Crystal, Space group, System, Theory, Valence band maximum below the vacuum level [eV]
trigonal Nb2S5, P321, (10-10) surface, ML-r²SCAN, 5.90